Properties predicted by machine learning for known or invented materials (not simulated directly):

ML-DD-RSH-CAM run on Mg2TaN3 [Cmc21], Ta on Mg's site (remark: further charges may be stable) finished: ε(+1/0) − Ev = 4.02 eV
ML-DFT-r2SCAN run on hexagonal Mg4OI6 [P63mc, hexagonal] finished: E_form = -1.47 eV atom⁻¹